# ML estimates for known or invented materials

Compound & Space group & Functional & Largest longitudinal piezoelectric charge coefficient [pC/N] \\
\hline
Li2MgSnSe4 & P212121 & ML-r²SCAN & 4.5 \\